Predictions of a model fitted to DFT for materials that may not exist.

Calculations on the Si–Pt antisite pair in Pt₃Si (space group I4/mcm, #140) (charge: 0) with ML-r2SCAN yield a defect formation energy E_form of a closely spaced antisite pair of 2.6 eV.
With ML-r2SCAN, we obtain for ScPd3 on GaSb(110) an interface energy of 0.2 J/m2.
With ML-r2SCAN+rVV10, we obtain for AlGa₂PSe₂S (space group Cm, #8) a ΔHf of -0.8 eV/atom.
Calculations on P_Te in CdK₆P₂Te (space group R3̄m, #166) with ML-HSE06 (remark: further charges may be stable) yield a trap level Et − Ev (+1/0) of 0.2 eV.